Output of a DFT surrogate for real and hypothetical materials

compound & theory & remark & elastic modulus [GPa] \\
\hline
amorphous 50.9SiO₂-18.3B₂O₃-30.8TiO₂ (mol%) & ML-r²SCAN+rVV10 & a learned potential made the glass & 52 \\
amorphous 33.3Al₂O₃-57.3HfO₂-9.3ZrO₂ (mol%) & ML-r²SCAN+rVV10 & a learned potential made the glass & 154 \\
amorphous Cu70La18Fe12 & ML-r²SCAN & a learned potential made the glass; the modulus is about 15% above a fully relaxed glass's & 61 \\
amorphous 55In₂O₃-32.6ZnO-12.4HfO₂ (mol%) & ML-r²SCAN+rVV10 & a learned potential made the glass & 109 \\
amorphous C₅₉N₄₁ (density 2.712 g/cm³) & ML-r²SCAN+rVV10 & a learned potential made the glass & 399 \\
Si₁₅As₈Ge₅Ti₇₂ glass & ML-r²SCAN+rVV10 & a learned potential made the glass & 137 \\
amorphous Si₂₉C₁₆N₃₁H₂₄ (density 2.765 g/cm³) & ML-r²SCAN+rVV10 & a learned potential made the glass & 230 \\
amorphous 29Ga₂O₃-42.6TiO₂-28.4ZrO₂ (mol%) & ML-r²SCAN+rVV10 & a learned potential made the glass & 119 \\
amorphous Si₉₃O₇ (density 1.810 g/cm³) & ML-r²SCAN+rVV10 & a learned potential made the glass & 74 \\
amorphous H₃₂Nb₂₆N₁₉C₂₃ (density 2.696 g/cm³) & ML-r²SCAN+rVV10 & a learned potential made the glass & 281 \\
amorphous 52.3ZnO-16.3Ga₂O₃-16.3SiO₂-15.1SnO₂ (mol%) & ML-r²SCAN+rVV10 & a learned potential made the glass & 99 \\
amorphous 41.9ZrO₂-19.8Y₂O₃-38.3HfO₂ (mol%) & ML-r²SCAN+rVV10 & a learned potential made the glass & 134 \\
amorphous 27.4La₂O₃-43.3SrO-20.4ZrO₂-8.9HfO₂ (mol%) & ML-r²SCAN+rVV10 & a learned potential made the glass & 76 \\
amorphous In₃₆Se₆₄ & ML-r²SCAN+rVV10 & a learned potential made the glass & 32 \\
amorphous In96Si4 oxide & ML-r²SCAN+rVV10 & a learned potential made the glass & 107 \\
Co₆₅B₂₃Si₁₂ glass & ML-r²SCAN & a learned potential made the glass; the modulus is about 15% above a fully relaxed glass's & 197 \\